Estimates for ideal, clean interfaces

Q: What does estimated r2SCAN+rVV10 give for the hexagonal TiB2(10-12)/orthorhombic Zn2SnO4(010) [spinel (110)] interface (remark: this method failed a lab check: work of separation)?
A: The W_sep is 3.94 J m-2.

Task: estimate the estimated r2SCAN+rVV10 result for the cubic NbO(100)/tetragonal Zr9S2(001) interface.
Answer: W_sep 4.15 J m-2

Q: What does estimated r2SCAN+rVV10 give for P4/nmm CaHI(001) on P-4m2 Ga2AsP(100) [zincblende (110)]?
A: The W_sep is 0.18 J m-2.

Q: What does estimated r2SCAN+rVV10 give for the D03 Fe3Si(111)/tetragonal KN3(100) interface (remark: this method failed a lab check: work of separation)?
A: The W_sep is 0.92 J m-2.

Q: What does estimated r2SCAN+rVV10 give for Pm-3m TiIr3(110) on Pmc21 InGaN2(100) [wurtzite (11-20)] (remark: this method failed a lab check: work of separation)?
A: The W_sep is 2.71 J m-2.

Task: estimate the estimated r2SCAN+rVV10 result for Cmcm YSi(001) on P63mc ZnO(10-10) (remark: this method failed a lab check: work of separation).
Answer: W_sep 2.39 J m-2

Q: What does estimated r2SCAN+rVV10 give for the cubic MgPd(100)/AlB2-type YSi2(10-10) interface?
A: The W_sep is 3.35 J m-2.

Q: What does estimated r2SCAN+rVV10 give for the rock-salt TbAs(100)/AuCu3-type TmIn3(100) interface?
A: The W_sep is 1.39 J m-2.

Q: What does estimated r2SCAN+rVV10 give for the MoSi2-type OsAl2(101)/cubic NaCl(100) interface?
A: The W_sep is 0.36 J m-2.

Q: What does estimated r2SCAN+rVV10 give for the cubic SiC2N4(100)/monoclinic Ag2SiS3(001) interface?
A: The W_sep is 0.41 J m-2.

Q: What does estimated r2SCAN+rVV10 give for the cubic DyH2(111)/hexagonal GaN(0001)A interface (remark: this method failed a lab check: work of separation)?
A: The W_sep is 2.76 J m-2.

Q: What does estimated r2SCAN+rVV10 give for the body-centered tetragonal In(101)/cubic ZnFe2O4(110) interface (remark: this method failed a lab check: work of separation)?
A: The W_sep is 1.25 J m-2.

Q: What does estimated r2SCAN+rVV10 give for the cubic BaMoO3(100)/monoclinic Pt3Si(110) interface?
A: The W_sep is 1.91 J m-2.

Task: estimate the estimated r2SCAN+rVV10 result for R-3m Bi3Se4(0001) on Fd-3m LuIr2(100).
Answer: W_sep 2.18 J m-2

Task: estimate the estimated r2SCAN+rVV10 result for Fm-3m SrSe(100) on P4/mmm K2PtCl4(001).
Answer: W_sep 0.18 J m-2

Task: estimate the estimated r2SCAN+rVV10 result for the columbite MgNb2O6(100)/orthorhombic SrCO3(001) interface.
Answer: W_sep 1.79 J m-2

Q: What does estimated r2SCAN+rVV10 give for P63/mcm Zr5Al3C(10-11) on Pnma SnSe(100) (remark: this method failed a lab check: work of separation)?
A: The W_sep is 1.96 J m-2.

Task: estimate the estimated r2SCAN+rVV10 result for the cubic HfN(100)/tetragonal Pd4S(001) interface.
Answer: W_sep 3.26 J m-2

Task: estimate the estimated r2SCAN+rVV10 result for the cubic ZrN(100)/c-BN(100) interface (remark: this method failed a lab check: work of separation).
Answer: W_sep 2.66 J m-2

Task: estimate the estimated r2SCAN+rVV10 result for the MAX-phase Ti2AlN(10-10)/fluorite ThO2(111) interface (remark: this method failed a lab check: work of separation).
Answer: W_sep 0.81 J m-2

Task: estimate the estimated r2SCAN+rVV10 result for the orthorhombic LaInO3(100)/cubic PbS(110) interface.
Answer: W_sep 0.99 J m-2

Q: What does estimated r2SCAN+rVV10 give for I-42m Cu2ZnSiTe4(110) on F-43m LiZnP(110)?
A: The W_sep is 0.83 J m-2.

Task: estimate the estimated r2SCAN+rVV10 result for Fm-3m CaSe(100) on P4/nmm LaSF(101).
Answer: W_sep 0.92 J m-2

Q: What does estimated r2SCAN+rVV10 give for the tetragonal WB(112)/cubic HoTe(100) interface?
A: The W_sep is 2.16 J m-2.